Properties predicted by machine learning for materials that may not exist (not first-principles results)

[ML-r2SCAN] BaRuGe2 [C2/m]: elastic constant (C12) = 51 GPa
[ML-r2SCAN] Cu6Mg3As4S12 [R3]: largest thickness coupling k2 = 0.32 %
[ML-r2SCAN] BeLa2SnCu [P4/mmm]: magnetic moment = 0.001 μB/atom
[ML-r2SCAN] Nb2CrIr [P4/mmm]: interband ε2 (1.5 eV) = 39.6
[ML-r2SCAN] La2Rh3NiSi4 [P-4m2]: elastic constant (C66) = 22.6 GPa
[ML-r²SCAN+rVV10] GaNiO2 [P21/c]: density = 5.92 g/cm³
[ML-r²SCAN+rVV10 shifted to the HSE06 gap] Ba2ScAlTe5 [Cmc21]: estimated onset above band gap = 0.310 eV
[ML-r2SCAN] Ca2Pd5Zn5 [Pmmm]: resistivity times mean free path = 15.2 ×10⁻¹⁶ Ω m²